According to ML-r2SCAN+rVV10, Cd (10-10)/ML ZrSe3 has a unrelaxed work of separation of 0.72 J/m².

At the ML-r2SCAN+rVV10 level, TaC (100)/ML PtTe2 shows a unrelaxed work of separation of 0.96 J/m².

At the ML-r2SCAN+rVV10 level, Ta (110)/ML PdSe2 shows a unrelaxed work of separation of 5.60 J/m².

According to ML-r2SCAN+rVV10, ZrSiS/ML GeSe has a unrelaxed work of separation of 0.36 J/m².

At the ML-r2SCAN+rVV10 level, monolayer MoS2 on PtTe2 shows a unrelaxed work of separation of 0.28 J/m².

According to ML-r2SCAN+rVV10, TiTe2/ML SnSe2 has a unrelaxed work of separation of 0.25 J/m².

At the ML-r2SCAN+rVV10 level, monolayer SnSe2 on Mo(110) shows a unrelaxed work of separation of 6.36 J/m².

According to ML-r2SCAN+rVV10, Mg (0001)/ML SnS2 has a unrelaxed work of separation of 7.94 J/m².

According to ML-r2SCAN+rVV10, monolayer BiOI on TaSe2 has a unrelaxed work of separation of 0.24 J/m².

At the ML-r2SCAN+rVV10 level, In (001)/ML SnS shows a unrelaxed work of separation of 0.47 J/m².

According to ML-r2SCAN+rVV10, Mo (110)/ML HfS2 has a unrelaxed work of separation of 2.07 J/m².

At the ML-r2SCAN+rVV10 level, Ru (10-10)/ML GaS shows a unrelaxed work of separation of 1.39 J/m².

According to ML-r2SCAN+rVV10, Pt (111)/ML ZrS3 has a unrelaxed work of separation of 1.41 J/m².

At the ML-r2SCAN+rVV10 level, Pb (111)/ML PdSe2 shows a unrelaxed work of separation of 0.48 J/m².

At the ML-r2SCAN+rVV10 level, TiN (100)/ML α-In2Se3 (tetrahedral In down) shows a unrelaxed work of separation of 0.57 J/m².

At the ML-r2SCAN+rVV10 level, Td-WTe2/ML WSi2N4 shows a unrelaxed work of separation of 0.27 J/m².

According to ML-r2SCAN+rVV10, Ag (111)/ML WS2 has a unrelaxed work of separation of 0.63 J/m².

According to ML-r2SCAN+rVV10, WSi2 (110)/ML MoSSe (S side down) has a unrelaxed work of separation of 1.08 J/m².

According to ML-r2SCAN+rVV10, AuIn2 (111)/ML GeSe has a unrelaxed work of separation of 0.65 J/m².

According to ML-r2SCAN+rVV10, PdBi2/ML α-In2Se3 (octahedral In down) has a unrelaxed work of separation of 0.49 J/m².

According to ML-r2SCAN+rVV10, TiN (100)/ML ZrSe2 has a unrelaxed work of separation of 1.00 J/m².

At the ML-r2SCAN+rVV10 level, Rh (110)/ML BiOBr shows a unrelaxed work of separation of 0.84 J/m².

At the ML-r2SCAN+rVV10 level, ZrSiSe/ML MoSSe (S side down) shows a unrelaxed work of separation of 0.30 J/m².

According to ML-r2SCAN+rVV10, Rh (111)/ML MoSe2 has a unrelaxed work of separation of 1.45 J/m².